Estimates for ideal, clean interfaces

Calculations on P4/mbm Mo3B2(201) on Pnma LaYO3(001) with ML-r²SCAN+rVV10 (remark: this method failed a lab check: work of separation) yield a work of separation of 2.3 J/m². With ML-r²SCAN+rVV10, we obtain for Fm-3m NdSb(100) on I4/mcm Zr2Si(001) a work of separation of 2.2 J/m². Calculations on Cmcm CaSO4(010) on F-43m LiZnN(100) with ML-r²SCAN+rVV10 yield a work of separation of 0.5 J/m². Calculations on NbGa3(112) (I4/mmm)/Mg(0001) (P63/mmc) with ML-r²SCAN+rVV10 yield a work of separation of 2 J/m². Calculations on TiGa3(001) (I4/mmm)/HfC(100) (Fm-3m) with ML-r²SCAN+rVV10 yield a work of separation of 2.2 J/m². Calculations on MnPd(001) (P4/mmm)/ZnTe(100) (F-43m) with ML-r²SCAN+rVV10 (remark: this method failed a lab check: work of separation) yield a work of separation of 1.7 J/m². With ML-r²SCAN+rVV10, we obtain for Im-3m Li(110) on Fm-3m LaN(100) (remark: this method failed a lab check: work of separation) a work of separation of 0.9 J/m². Calculations on TiAl3(001) (I4/mmm)/W(111) (Im-3m) with ML-r²SCAN+rVV10 yield a work of separation of 4.3 J/m². With ML-r²SCAN+rVV10, we obtain for Nb2B3(010) (Cmcm)/Pr2O2S(0001) (P-3m1) (remark: this method failed a lab check: work of separation) a work of separation of 2.1 J/m². With ML-r²SCAN+rVV10, we obtain for NaBiO3(0001) (R-3)/Zn2PN3(100) (Cmc21) a work of separation of 0.7 J/m². Calculations on Fm-3m Pd(111) on Pnma SnS(100) with ML-r²SCAN+rVV10 (remark: this method failed a lab check: work of separation) yield a work of separation of 1.8 J/m². With ML-r²SCAN+rVV10, we obtain for P-6m2 MoC(10-11) on Pnma Ni2Ge(100) a work of separation of 3.9 J/m². Calculations on V3Sb(100) (Pm-3n)/Cs2P3(001) (Fmmm) with ML-r²SCAN+rVV10 (remark: this method failed a lab check: work of separation) yield a work of separation of 1 J/m². Calculations on CsPbF3(100) (Pm-3m)/TbAsO4(110) (I41/amd) with ML-r²SCAN+rVV10 yield a work of separation of 0.8 J/m². With ML-r²SCAN+rVV10, we obtain for TiCoSb(110) (F-43m)/PtGeSe(010) (Pca21) a work of separation of 1.6 J/m². Calculations on HfSi(210) (Pnma)/YSi2(10-11) (P6/mmm) with ML-r²SCAN+rVV10 yield a work of separation of 1.8 J/m².